Estimated by a model fitted to DFT

Task: estimate the surrogate r2SCAN result for Ga atom at an interstitial site, q = +1 in LiTaO3 (rhombohedral).
Answer: long-range migration barrier 1.13 eV

Q: What does ML-predicted r2SCAN give for the Sr_B-V_B pair [+2] in BAs (zinc-blende)?
A: The activation energy for migration is 3.76 eV.

Task: estimate the ML-estimated r2SCAN result for Mo in interstitial configuration carrying total charge 0 in InGaAs2 (ordered zinc-blende).
Answer: kinetic barrier to long-range diffusion 0.69 eV

Task: estimate the ML-estimated r2SCAN result for Sb atom at an interstitial site [-1] in β-Ga2O3.
Answer: energy barrier for diffusion (excluding formation) 0.44 eV

Q: What does ML-r2SCAN give for diffusing As interstitials with charge +1 in wurtzite GaN?
A: The migration energy is 1.08 eV.

Q: What does ML-estimated r2SCAN give for migration of interstitial Ti in SiC (F-43m) (3C, charge 0)?
A: The migration barrier is 2.27 eV.

Task: estimate the ML-r2SCAN result for N-site Mn with an adjacent N vacancy in TaN (P-6m2) (WC-type).
Answer: migration barrier 4.87 eV

Q: What does ML-HSE06 give for the -2 state of Se on N moving with a neighbouring V_N in β-Si3N4?
A: The activation energy for migration is 5.11 eV.

Q: What does ML-predicted r2SCAN give for migration of interstitial La in AlAs (F-43m) (zinc-blende, charge +1)?
A: The activation energy for migration is 1.6 eV.

Task: estimate the ML-estimated HSE06 result for interstitially diffusing Pd in charge state +3 in ZnO (P63mc) (wurtzite).
Answer: migration barrier 0.99 eV

Task: estimate the ML-predicted HSE06 result for vacancy-assisted Sr on Zn sites (with V_Zn), q = -2 in zinc-blende ZnSe.
Answer: activation energy for migration 1.79 eV

Task: estimate the ML-predicted r2SCAN result for interstitially diffusing S, q = +2 in zircon, ZrSiO4.
Answer: rate-limiting migration barrier 1.38 eV

Q: What does estimated r2SCAN give for Be hopping via vacancies in BN (F-43m) (zinc-blende, on B's site, paired with a vacancy of B, charge -4)?
A: The migration barrier is 2.99 eV.

Task: estimate the surrogate r2SCAN result for Ca-site Si with an adjacent Ca vacancy with charge -2 in fluorite CaF2.
Answer: migration barrier 1.67 eV

Task: estimate the ML-predicted r2SCAN result for platinum hopping via vacancies in C (Fd-3m) (diamond-cubic, on C's site, paired with a vacancy of C, charge -2).
Answer: hopping barrier for long-range diffusion 8.34 eV

Q: What does estimated r2SCAN give for I hopping via vacancies in La2O3 (P-3m1) (hexagonal, on O's site, paired with a vacancy of O, charge +1)?
A: The migration barrier is 2.91 eV.